Surrogate-model predictions for known or invented materials.

According to ML-DFT (r2SCAN), the (2 2 1) surface of Na$_{4}$Li$_{2}$GdScBr$_{6}$Cl$_{6}$ (Cm, no. 8) has an ionization energy of 6.99 eV.
At the ML-DFT (r2SCAN) level, the (1 1 1) surface of Ta-Ni-In-Ga compound Ta$_{2}$Ni$_{2}$InGa (P$\bar{4}$m2, no. 115) shows an ionization energy of 4.34 eV.
At the ML-DFT (r2SCAN) level, the (11$\bar{2}$0) surface of Sn$_{16}$SeS$_{31}$ (R3m, no. 160) shows an ionization energy of 6.09 eV.
At the ML-DFT (r2SCAN) level, the (0 1 0) surface of magnesium tungsten oxide (MgWO$_{4}$) (P2/c, no. 13) shows an ionization energy of 7.29 eV.
At the ML-DFT (r2SCAN) level, the (01$\bar{1}$2) surface of SrBe$_{2}$(PO$_{4}$)$_{2}$ (P$\bar{3}$c1, no. 165) shows an ionization energy of 7.13 eV.
According to ML-DFT (r2SCAN), the (001) surface of Rb2CaThO4 (P2/m) has an ionization energy of 1.66 eV.
At the ML-r²SCAN+rVV10 level, the (111) surface of Ba(PF6)2 (P-4m2) shows an ionization energy of 9.67 eV.
According to ML-r²SCAN+rVV10, the (001) surface of SrYbI4 (P2/m) has an ionization energy of 3.70 eV.